Properties predicted by machine learning for known or invented materials:

Formula  Symmetry  Method  Resistivity ρ at 300 K [μΩ-cm]
Pd$_{3}$S$_{2}$V$_{2}$  R$\bar{3}$m  ML-PBEsol + spin-orbit coupling  81
B$_{7}$Lu$_{2}$NiV$_{2}$  Amm2  ML-r2SCAN  34.1
As$_{2}$GeSc$_{2}$  P4/nmm  ML-r2SCAN  24.4
AsCaNi$_{2}$Sb  I4mm  ML-r2SCAN  28.6
Bi$_{5}$Cr$_{6}$Mg$_{2}$  P4/n  ML-r2SCAN  94
Bi$_{16}$SSe$_{7}$Te$_{4}$  Cc  ML-PBEsol + spin-orbit coupling  108
Ti3BeB4N  R3  ML-r2SCAN  14.8
HfN$_{4}$Zr$_{3}$  Pm$\bar{3}$m  ML-PBEsol + spin-orbit coupling  12.3
Ho3Zr12ScB4  Pm-3m  ML-r2SCAN  120
AlCa$_{2}$Li  Fm$\bar{3}$m  ML-r2SCAN  49
AgAs$_{2}$Rh$_{3}$Sc$_{3}$  Pmma  ML-r2SCAN  47
Au$_{5}$MgNi$_{2}$Zn$_{2}$  P4/mmm  ML-r2SCAN  10.1
ErNiIn  P-62m  ML-r2SCAN  42.6
CuPdPtSc$_{3}$  P$\bar{3}$m1  ML-r2SCAN  18.3
Sc4O3  Cmmm  ML-PBEsol  38.1
B$_{3}$Bi$_{2}$Hf$_{3}$Ru$_{8}$  P4$_{1}$  ML-PBEsol  50